Properties predicted by machine learning for known or invented materials (not first-principles results).

ML-r2SCAN+rVV10 with HSE06 band edges run on Ga2TeS2 (I41md), O on S's site (remark: further charges may be stable) finished: transition level above valence band (0/-1) = 2.62 eV
ML-r2SCAN with HSE06 band edges run on GaAsO4 (P3121), Si on As's site (remark: further charges may be stable) finished: transition level above valence band (0/-1) = 2.45 eV
ML-HSE06 hybrid DFT run on Cu2HgSiS4 (F222), copper-on-silicon antisite defect (remark: further charges may be stable) finished: transition level above valence band (0/-1) = 0.42 eV
ML-HSE06 hybrid DFT run on Zr3O3N2 (Cc), Zr vacancy (remark: further charges may be stable) finished: transition level above valence band (0/-1) = 1.57 eV
ML-r2SCAN with HSE06 band edges run on Al2Si2O7 (C2/c), nitrogen atom occupying an oxygen lattice site (remark: further charges may be stable) finished: transition level above valence band (0/-1) = 3.08 eV
ML-HSE06 hybrid DFT run on AlN (P63mc), Ni on Al's site (remark: further charges may be stable) finished: transition level above valence band (0/-1) = 2.09 eV
ML-DD-RSH-CAM run on Bi3GaS6 (Cmc21), Ga on S's site (remark: further charges may be stable) finished: transition level above valence band (0/-1) = 1.60 eV
ML-DD-RSH-CAM run on Ac3Al2CrO9 (P-3m1), antimony atom occupying an oxygen lattice site (remark: further charges may be stable) finished: transition level above valence band (0/-1) = 3.67 eV